Values estimated by a neural network for known or invented materials (not calculations).

[ML-r2SCAN+rVV10] Ni(111) contact to ML WSe2: unrelaxed interfacial cleavage energy = 1.07 J m-2
[ML-r2SCAN+rVV10] monolayer WS2 on PdBi2: unrelaxed interfacial cleavage energy = 0.34 J m-2